According to ML-r2SCAN+rVV10, the (021) surface plane of P2Se3 (space group P21/c) has a directionally averaged tensile surface stress of 0.11 N/m. According to ML-DFT (r2SCAN), the (100) surface of SrIn2O4 (space group P21/c) has a directionally averaged tensile surface stress of 0.34 N/m. At the ML-DFT (r2SCAN) level, the (041) surface of ZrTi3Zn2O10 (space group Pbam) shows a directionally averaged tensile surface stress of 1.14 N/m. At the ML-r2SCAN+rVV10 level, the (110) surface plane of SrSe (space group Fm-3m) shows a directionally averaged tensile surface stress of 0.43 N/m.